RbAg₂Br₃ (Cmcm, orthorhombic) by ML-r2SCAN+rVV10 → cohesion energy 2.83 eV per atom
Ca₃Rh₇Pd₂ (R3̄m, rhombohedral) by ML-r2SCAN meta-GGA → absorptive part of the interband relative permittivity at 2 eV 21.8